Estimated by a model fitted to DFT

When As migration by the vacancy mechanism in HfSiO4 [I41/amd] (zircon-type, on O's site, paired with a vacancy of O, charge -1) is calculated with ML-predicted r2SCAN meta-GGA, the migration barrier is 4.06 eV.
We ran estimated r2SCAN meta-GGA on Au migration by the interstitial mechanism in TiO2 [I41/amd] (anatase, charge -1) and found that its migration barrier is 0.99 eV.
When migration of the calcium interstitial in zircon-type ZrSiO4 [I4_1/amd] (q=+2) is calculated with surrogate HSE06 hybrid DFT, the migration barrier is 0.27 eV.
We ran estimated r2SCAN meta-GGA on migration of the titanium interstitial in wurtzite BeO [P6_3mc] (q=+1) and found that its migration barrier is 1.65 eV.
We ran ML-estimated r2SCAN meta-GGA on diffusion of the Sr_Ge-V_Ge complex in diamond-cubic Ge [Fd-3m] (q=-2) and found that its migration barrier is 2.18 eV.
When diffusion of the O_Te-V_Te complex in zinc-blende CdTe [F-43m] (q=+2) is calculated with ML-r2SCAN meta-GGA, the migration barrier is 1.23 eV.
When As migration by the vacancy mechanism in ZrO2 [P42/nmc] (tetragonal, on O's site, paired with a vacancy of O, charge +1) is calculated with ML-predicted r2SCAN meta-GGA, the migration barrier is 2.05 eV.
We ran ML-estimated r2SCAN meta-GGA on Pd migration by the interstitial mechanism in GeO2 [P42/mnm] (rutile, charge +2) and found that its migration barrier is 1.06 eV.
We ran ML-estimated HSE06 hybrid DFT on migration of the strontium interstitial in θ-Al2O3 [C2/m] (q=+2) and found that its migration barrier is 1.13 eV.
We ran ML-estimated r2SCAN meta-GGA on diffusion of the Ti_Mg-V_Mg complex in rock-salt MgO [Fm-3m] (q=-2) and found that its migration barrier is 2.51 eV.
When migration of the selenium interstitial in monoclinic HfO2 [P2_1/c] (q=+4) is calculated with ML-predicted r2SCAN meta-GGA, the migration barrier is 2.83 eV.
When H migration by the interstitial mechanism in LaAlO3 [R-3c] (rhombohedral, charge +1) is calculated with ML-HSE06 hybrid DFT, the migration barrier is 0.54 eV.
When migration of the platinum interstitial in zinc-blende ZnSe [F-43m] (q=0) is calculated with ML-predicted r2SCAN meta-GGA, the migration barrier is 0.67 eV.
We ran ML-estimated r2SCAN meta-GGA on diffusion of the K_Zr-V_Zr complex in rock-salt ZrN [Fm-3m] and found that its migration barrier is 3.38 eV.
When Mn migration by the interstitial mechanism in Si [Fd-3m] (diamond-cubic, charge +2) is calculated with estimated r2SCAN meta-GGA, the migration barrier is 0.8 eV.
When migration of the lanthanum interstitial in zinc-blende BAs [F-43m] (q=+3) is calculated with surrogate r2SCAN meta-GGA, the migration barrier is 2.72 eV.
When migration of the titanium interstitial in 4H-SiC [P6_3mc] (q=+4) is calculated with ML-predicted r2SCAN meta-GGA, the migration barrier is 2.5 eV.
We ran ML-estimated r2SCAN meta-GGA on diffusion of the Li_Mo-V_Mo complex in bcc Mo [Im-3m] and found that its migration barrier is 1.29 eV.
When migration of the manganese interstitial in wurtzite GaN [P6_3mc] (q=+1) is calculated with ML-estimated HSE06 hybrid DFT, the migration barrier is 1.63 eV.
When diffusion of the S_O-V_O complex in rhombohedral LiTaO3 [R3c] (q=0) is calculated with surrogate r2SCAN meta-GGA, the migration barrier is 3.44 eV.
When migration of the nickel interstitial in bixbyite Sc2O3 [Ia-3] (q=+1) is calculated with ML-r2SCAN meta-GGA, the migration barrier is 1.14 eV.
We ran surrogate r2SCAN meta-GGA on migration of the vanadium interstitial in zinc-blende GaSb [F-43m] (q=0) and found that its migration barrier is 0.94 eV.
When migration of the chromium interstitial in zinc-blende InP [F-43m] (q=0) is calculated with estimated r2SCAN meta-GGA, the migration barrier is 0.8 eV.
We ran surrogate r2SCAN meta-GGA on W migration by the interstitial mechanism in Y3Al5O12 [Ia-3d] (garnet, charge 0) and found that its migration barrier is 1.26 eV.
We ran ML-predicted r2SCAN meta-GGA on migration of the zirconium interstitial in wurtzite ZnO [P6_3mc] (q=+2) and found that its migration barrier is 1.25 eV.
We ran estimated r2SCAN meta-GGA on diffusion of the As_Ti-V_Ti complex in hcp Ti [P6_3/mmc] and found that its migration barrier is 0.96 eV.
We ran ML-estimated r2SCAN meta-GGA on diffusion of the In_Ag-V_Ag complex in fcc Ag [Fm-3m] and found that its migration barrier is 0.7 eV.
When migration of the niobium interstitial in bixbyite In2O3 [Ia-3] (q=+2) is calculated with ML-predicted r2SCAN meta-GGA, the migration barrier is 1.77 eV.
When migration of the cadmium interstitial in wurtzite AlN [P6_3mc] (q=0) is calculated with surrogate r2SCAN meta-GGA, the migration barrier is 0.55 eV.
We ran ML-r2SCAN meta-GGA on migration of the boron interstitial in ordered zinc-blende In0.5Ga0.5As [P-4m2] (q=-1) and found that its migration barrier is 0.97 eV.
We ran ML-predicted HSE06 hybrid DFT on migration of the aluminum interstitial in α-quartz SiO2 [P3_221] (q=-1) and found that its migration barrier is 1.41 eV.
We ran ML-estimated HSE06 hybrid DFT on Ni migration by the interstitial mechanism in C [Fd-3m] (diamond-cubic, charge +2) and found that its migration barrier is 1.13 eV.